Estimated by a model fitted to DFT

* CsCl-type SmRh (111)/hexagonal Y5Ge3 (0001) stack: ML-estimated r2SCAN+rVV10 work of separation 3.1 J/m²
* bcc Na (111)/cubic GaAs (110) stack: ML-estimated r2SCAN+rVV10 (remark: this method failed a lab check: work of separation) work of separation 1 J/m²
* V (110)/CaO (110) interface: ML-estimated r2SCAN+rVV10 (remark: this method failed a lab check: a work of adhesion's change between two substrates) work of separation 2.3 J/m²
* tetragonal FePd (101)/tetragonal PrOBr (001) stack: ML-estimated r2SCAN+rVV10 (remark: this method failed a lab check: work of separation) work of separation 0.5 J/m²
* cubic LuRh2 (100)/tetragonal Hf3Ge (100) stack: ML-estimated r2SCAN+rVV10 work of separation 4.7 J/m²
* Fm-3m CaF2(111) on I4/mmm Sr2ZnN2(001): ML-estimated r2SCAN+rVV10 work of separation 0.4 J/m²
* hexagonal MoSe2 (0001)/orthorhombic PdF4 (100) stack: ML-estimated r2SCAN+rVV10 work of separation 0.8 J/m²
* trigonal IrGe4 (0001)/fcc Cu (100) stack: ML-estimated r2SCAN+rVV10 work of separation 2.7 J/m²
* hexagonal CrSb (10-10)/cubic Li2Te (110) stack: ML-estimated r2SCAN+rVV10 (remark: this method failed a lab check: work of separation) work of separation 0.4 J/m²
* tetragonal V3B2 (100)/Pu2C3-type Y2C3 (100) stack: ML-estimated r2SCAN+rVV10 work of separation 4.1 J/m²
* rhombohedral NiS (11-20)/trigonal Ti2O (01-11) stack: ML-estimated r2SCAN+rVV10 work of separation 3 J/m²
* rhombohedral Ni3C (01-12)/trigonal Ti3O (0001) stack: ML-estimated r2SCAN+rVV10 work of separation 5.3 J/m²